Surrogate-model predictions for real and hypothetical materials (not calculations).

Formula & Space group & System & Theory & Result \\
\hline
Ca$_2$TiSnO$_6$ & P2$_1$/c, No. 14 & 300 K & ML-r²SCAN & lattice contribution to thermal conductivity in the isotopically pure limit 6 W/(m K) \\
Ba$_2$CuO$_2$Br$_2$ & I4/mmm, No. 139 & 300 K & ML-r²SCAN & lattice contribution to thermal conductivity in the isotopically pure limit 2.9 W/(m K) \\
scandium orthoniobate & Cmmm, No. 65 & temperature: 300 & ML-r²SCAN & Tr(κ$_L$)/3 of the isotopically pure material at 300 K (BTE, r2SCAN functional) 12 W/(m K) \\
YGaO$_3$ & P6$_3$cm, No. 185 & 300 K & ML-r²SCAN & lattice contribution to thermal conductivity in the isotopically pure limit 11 W/(m K) \\
NbNi2TaAs2O10 & P21/m & at 300 K & ML-r2SCAN+U & lattice contribution to thermal conductivity in the isotopically pure limit 3 W/(m K) \\
InGaO$_3$ & P4$_3$2$_1$2, No. 96 & - & ML-r²SCAN & Tr(κ$_L$)/3 of the isotopically pure material at 300 K (BTE, r2SCAN functional) 13 W/(m K) \\
GdAgOF$_2$ & Cm, No. 8 & 300 K & ML-r²SCAN & lattice contribution to thermal conductivity in the isotopically pure limit 2.4 W/(m K) \\
La$_2$PdS$_5$ & P2$_1$, No. 4 & - & ML-r2SCAN+rVV10 & Tr(κ$_L$)/3 of the isotopically pure material at 300 K (BTE, r2SCAN functional) 1.9 W/(m K) \\
Sr4ZnCdSi4O14 & P6322 & at 300 K & ML-r2SCAN+U & lattice contribution to thermal conductivity in the isotopically pure limit 1.6 W/(m K) \\
Hf3Sn3B7N3O18 & C2/c & - & ML-r²SCAN & Tr(κ$_L$)/3 of the isotopically pure material at 300 K (BTE, r2SCAN functional) 7 W/(m K) \\
Ba$_{16}$Sn$_7$CS$_{32}$ & P1, No. 1 & temperature: 300 & ML-r²SCAN & Tr(κ$_L$)/3 of the isotopically pure material at 300 K (BTE, r2SCAN functional) 0.5 W/(m K) \\
ordered Cd$_{0.5}$Mg$_{0.5}$O & Pna2$_1$, No. 33 & 300 K & ML-r²SCAN & lattice contribution to thermal conductivity in the isotopically pure limit 11 W/(m K) \\
Mg2ScSbO6 & P21/c & at 300 K & ML-r²SCAN & lattice contribution to thermal conductivity in the isotopically pure limit 5 W/(m K) \\
Cr$_3$O$_8$ & P-3, No. 147 & 300 K & ML-r2SCAN+rVV10 & lattice contribution to thermal conductivity in the isotopically pure limit 2.6 W/(m K) \\
cesium hexabromoplatinate(IV) & Fm-3m, No. 225 & 300 K & ML-r2SCAN+rVV10 & lattice contribution to thermal conductivity in the isotopically pure limit 0.7 W/(m K) \\
SnH$_2$F$_4$ & Cc, No. 9 & 300 K & ML-r2SCAN+rVV10 & lattice contribution to thermal conductivity in the isotopically pure limit 0.9 W/(m K) \\
Sr$_3$Sn$_2$As$_4$ & C2/c, No. 15 & temperature: 300 & ML-r²SCAN & Tr(κ$_L$)/3 of the isotopically pure material at 300 K (BTE, r2SCAN functional) 1.9 W/(m K) \\
BiIn$_2$O$_3$F$_3$ & P2$_1$2$_1$2, No. 18 & 300 K & ML-r2SCAN+rVV10 & lattice contribution to thermal conductivity in the isotopically pure limit 2.2 W/(m K) \\
CaGe$_2$Mo$_2$O$_{11}$ & P6$_3$22, No. 182 & 300 K & ML-r²SCAN & lattice contribution to thermal conductivity in the isotopically pure limit 4 W/(m K) \\
lithium gallium disulfide & I-42d, No. 122 & 300 K & ML-r2SCAN+rVV10 & lattice contribution to thermal conductivity in the isotopically pure limit 15 W/(m K) \\
Pb$_2$PdS$_3$F$_2$ & R-3, No. 148 & - & ML-r²SCAN & Tr(κ$_L$)/3 of the isotopically pure material at 300 K (BTE, r2SCAN functional) 1.1 W/(m K) \\
In$_4$GeO$_8$ & Pnma, No. 62 & 300 K & ML-r²SCAN & lattice contribution to thermal conductivity in the isotopically pure limit 6 W/(m K) \\
MgCdTe2 & Pmc21 & at 300 K & ML-r2SCAN+rVV10 & lattice contribution to thermal conductivity in the isotopically pure limit 4 W/(m K) \\
CaPb$_4$Se$_5$ & I4/m, No. 87 & 300 K & ML-r2SCAN+rVV10 & lattice contribution to thermal conductivity in the isotopically pure limit 1.5 W/(m K) \\